Calculated results with some random noise added

m-HfO2, vacancy left by a missing Hf atom as a nearest neighbour of one S atom in place of a host O atom | approximate HSE06 (remark: S_O–v_Hf(0) can rearrange into a lower defect; S_O–v_Hf can rearrange into a lower defect) | ε(0/-2) − E_V 3.33 eV